# Surrogate-model predictions (not calculations)

Task: estimate the ML-r²SCAN result for Cr2IrMo14Ni12W7 in #123.
Answer: plasma frequency 3.81 eV

Q: What does ML-r²SCAN give for BNi2Zr in #225?
A: The plasma frequency is 4.31 eV.